Rough figures, taken from calculations and perturbed at random.

Our approximate r²SCAN estimate of the migration barrier (in all three dimensions) for B migration by the interstitial mechanism in Cu2O (Pn-3m, cuprite, charge +1) (remark: The r2SCAN search in the smaller supercell gave a path whose top lies 0.4 eV above this path's highest saddle in that same cell; At the lowest form or the saddle a carrier is only weakly bound, and spreads over much of the supercell; The lowest form's or the saddle's largest moves, in the smaller cell and then in HSE06, add up to over 0.8 Å, so HSE06's value is less sure) is about 1.70 eV.
For interstitial Sb diffusion in zinc monoxide (ZnO) (triply positive) (remark: In r2SCAN a form with the displaced host atom further from the guest, or the host further rearranged, lies up to 0.3 eV below the lowest compact form), the migration barrier (within the (0 0 1) plane) expected from approximate r²SCAN is about 1.23 eV.
The predicted migration barrier (along [0 0 1]) for interstitial C diffusion in germanium(IV) oxide (GeO₂) (P4₂/mnm, rutile, net charge +4), using approximate r²SCAN, is 1.5 eV.
The approximate r²SCAN value of the migration barrier (in all three dimensions) for S migration by the interstitial mechanism in BeO (P63mc, wurtzite, charge -2) is 3.7 eV.
Approximate r²SCAN migration barrier (in all three dimensions) for migration of the Si_B–V_B pair in boron monoarsenide (BAs) (F-43m, zinc-blende, doubly negative): 3.80 eV.
Method: approximate HSE; property: migration barrier (along [0 0 1]); structure: interstitial Cu diffusion in zirconium(IV) silicate (ZrSiO₄) (I4₁/amd, zircon-type, singly positive); value: 0.2 eV.
The approximate HSE number for the migration barrier (along [1 -1 0]) of N migration by the interstitial mechanism in SnO2 (P42/mnm, rutile, charge +1, unpaired electrons: 2) (remark: If the spin changes on the way, to 0 unpaired electrons, the barrier in r2SCAN could be as low as 1.06 eV; If the spin changes on the way, to 0 unpaired electrons, the barrier in HSE06 could be as low as 1.03 eV) is 1.81 eV.
